Estimates from a network trained on simulations for real and hypothetical materials.

With ML-r²SCAN+rVV10 with HSE06 band edges, we obtain for Pm-3m HfIr3(111) on P213 RuSi(100) (remark: this method failed a lab check) an electron barrier of 0.4 eV.
Calculations on a (10-11) slab of Li5Si3 [R-3m] with ML-r2SCAN yield a work function of 2.9 eV.